{"compound": "NH₄H₂SbO₃", "space_group": "P2₁/c", "method": "ML-r2SCAN+rVV10", "second-order elastic constant C13 [GPa]": 14}
{"compound": "Rb₄ZnI₄Br₂", "space_group": "P2₁", "method": "ML-r2SCAN+rVV10 and r2SCAN", "second-order elastic constant C13 [GPa]": 8}
{"compound": "NbV4W3", "space_group": "Pmmm", "method": "ML-r2SCAN meta-GGA", "second-order elastic constant C13 [GPa]": 178}
{"compound": "Au2AsSe3", "space_group": "Imm2", "method": "ML-r2SCAN meta-GGA", "second-order elastic constant C13 [GPa]": 46}
{"compound": "intermetallic Ti₄MnPd₃", "space_group": "I4/mmm", "method": "ML-r2SCAN meta-GGA", "second-order elastic constant C13 [GPa]": 131}
{"compound": "CsRbBr₂O₆", "space_group": "R3m", "method": "ML-r2SCAN meta-GGA", "second-order elastic constant C13 [GPa]": 12}
{"compound": "intermetallic YIrAu", "space_group": "I4mm", "method": "ML-r2SCAN meta-GGA", "second-order elastic constant C13 [GPa]": 113}
{"compound": "Hf₁₅H₄₀C₁₇O₅", "space_group": "P1", "method": "ML-r2SCAN+rVV10", "second-order elastic constant C13 [GPa]": 35}
{"compound": "Ca6OSe3S2", "space_group": "C2/m", "method": "ML-r2SCAN+rVV10", "second-order elastic constant C13 [GPa]": 34}
{"compound": "scandium dioxide", "space_group": "Pnma", "method": "ML-r2SCAN+rVV10", "second-order elastic constant C13 [GPa]": 114}
{"compound": "La₂Zn₂SbPO₂", "space_group": "P1̄", "method": "ML-r2SCAN meta-GGA", "second-order elastic constant C13 [GPa]": 44}
{"compound": "intermetallic MgNb₃Ir₄", "space_group": "P4/mmm", "method": "ML-r2SCAN meta-GGA", "second-order elastic constant C13 [GPa]": 187}